# Properties predicted by machine learning for known or invented materials (not calculations)

When the (103) surface of PNb2B3O12 in I41/amd is calculated with ML-r2SCAN meta-GGA, the E_vac − E_VBM is 7.58 eV.
We ran ML-r2SCAN meta-GGA on the (100) surface of LiCu3GaNbO6 in C2 and found that its E_vac − E_VBM is 4.87 eV.
We ran ML-r2SCAN meta-GGA on the (110) surface of thulium pyrogermanate in Fd-3m (remark: 4f levels left out) and found that its E_vac − E_VBM is 5.61 eV.
We ran ML-r2SCAN+rVV10 on the (211) surface of Ga4AsP3 in P-43m and found that its E_vac − E_VBM is 5.38 eV.
When the (110) surface of NaAg7Cr8Hf8S32 in Fmm2 is calculated with ML-r2SCAN meta-GGA, the E_vac − E_VBM is 5.50 eV.
We ran ML-r2SCAN+rVV10 on the (0001) surface of Na7YMn7Ag8Te16 in P3m1 and found that its E_vac − E_VBM is 3.46 eV.
When the (001) surface of LaBi6BTe6S6 in P21212 is calculated with ML-r2SCAN meta-GGA, the E_vac − E_VBM is 5.39 eV.
When the (100) surface of NiAlLuO4 in Pnma is calculated with ML-r2SCAN+U, the E_vac − E_VBM is 5.38 eV.
When the (105) surface of GaHf2TaO8 (gallium hafnium tantalum oxide) in Immm is calculated with ML-r2SCAN meta-GGA, the E_vac − E_VBM is 7.57 eV.
When the (0001) surface of CsTiIO6 in P312 is calculated with ML-r2SCAN meta-GGA, the E_vac − E_VBM is 5.20 eV.
When the (100) surface of SrLa2O4 (strontium lanthanum oxide) in Cmce is calculated with ML-r2SCAN meta-GGA, the E_vac − E_VBM is 4.76 eV.
We ran ML-r2SCAN meta-GGA on the (011) surface of CaLa2Se4 (calcium lanthanum selenide) in Pnma and found that its E_vac − E_VBM is 5.42 eV.
When the (001) surface of Cr10O11 in C2 is calculated with ML-r2SCAN+U+rVV10, the E_vac − E_VBM is 4.39 eV.
We ran ML-r2SCAN meta-GGA on the (001) surface of CaBi2Te4 (calcium bismuth telluride) in P2/m and found that its E_vac − E_VBM is 5.50 eV.
When the (113) surface of BaRaCuSi4NiO12 in Fdd2 is calculated with ML-r2SCAN meta-GGA, the E_vac − E_VBM is 5.41 eV.
We ran ML-r2SCAN+rVV10 on the (001) surface of PrAs2O4Br in P4/mmm (remark: 4f levels left out) and found that its E_vac − E_VBM is 6.86 eV.
We ran ML-r2SCAN+U+rVV10 on the (100) surface of CuBi2O4 (copper bismuth oxide) in Fd-3m and found that its E_vac − E_VBM is 4.85 eV.
When the (11-20) surface of Cs4BaI6 in R-3c is calculated with ML-r2SCAN+rVV10, the E_vac − E_VBM is 5.69 eV.
When the (10-12) surface of NiPdIrO6 (nickel palladium iridium oxide) in P-31c is calculated with ML-r2SCAN+U+rVV10, the E_vac − E_VBM is 6.70 eV.
When the (11-2) surface of AgZnInO3 in Cm is calculated with ML-r2SCAN+rVV10, the E_vac − E_VBM is 5.64 eV.
When the (201) surface of Li8Ba5MgSi4N12 in C2/m is calculated with ML-r2SCAN meta-GGA, the E_vac − E_VBM is 2.08 eV.
When the (010) surface of fluorine in Cmce is calculated with ML-r2SCAN+rVV10, the E_vac − E_VBM is 9.01 eV.
We ran ML-r2SCAN+rVV10 on the (100) surface of MgBe2Te3 in Imm2 and found that its E_vac − E_VBM is 5.76 eV.
When the (0001) surface of Cd4Nb2O9 in P3c1 is calculated with ML-r2SCAN meta-GGA, the E_vac − E_VBM is 5.90 eV.
We ran ML-r2SCAN meta-GGA on the (11-20) surface of Bi3TlO6 in R-3 and found that its E_vac − E_VBM is 4.97 eV.
We ran ML-r2SCAN meta-GGA on the (100) surface of Ba3InS4Br in I4/mcm and found that its E_vac − E_VBM is 5.68 eV.
When the (110) surface of Al2SnO5 (aluminum tin oxide) in Pnnm is calculated with ML-r2SCAN meta-GGA, the E_vac − E_VBM is 7.68 eV.
When the (0001) surface of TlIn2Br3 (thallium indium bromide) in P-3m1 is calculated with ML-r2SCAN+rVV10, the E_vac − E_VBM is 4.92 eV.
When the (010) surface of HgHfN2 (mercury hafnium nitride) in Pmc2_1 is calculated with ML-r2SCAN meta-GGA, the E_vac − E_VBM is 5.28 eV.
We ran ML-r2SCAN+rVV10 on the (101) surface of K2CuSi (potassium copper silicide) in Cmcm and found that its E_vac − E_VBM is 2.22 eV.
We ran ML-r2SCAN+U on the (10-14) surface of Fe3B7O13I in R3c and found that its E_vac − E_VBM is 5.65 eV.
We ran ML-r2SCAN meta-GGA on the (120) surface of Na3PO4 in Pmn21 and found that its E_vac − E_VBM is 4.70 eV.